Calculated results with some random noise added

Calculations on the Ta-C pair (Ta_Hf–C_O) in monoclinic HfO2 with approximate HSE06 (remark: the host may rearrange around C_O–Ta_Hf(+5); C_O–Ta_Hf(+5) may not be converged) yield an E(5+/4+) - E_VBM of 1.74 eV.